{"formula": "Ge₁₈Si₂₆Se₅₆ glass", "xc": "ML-r²SCAN+rVV10", "remark": "a learned potential made the glass", "energy of formation ΔE_f [eV atom⁻¹]": -0.26}
{"formula": "Nb₃V₂C₄(010) slab", "sg": "C2/m", "xc": "ML-r2SCAN", "E_vac − E_F [eV]": 3.76}
{"formula": "Os (0001) on a B₂O₃ (011̄1) substrate", "xc": "ML-r²SCAN+rVV10 with HSE06 band edges", "electron barrier height [eV]": 3.66}
{"formula": "Ge₄₈Te₁₂Se₄₀ glass", "xc": "an ML model of a learned potential", "dens. [g/cm³]": 4.81}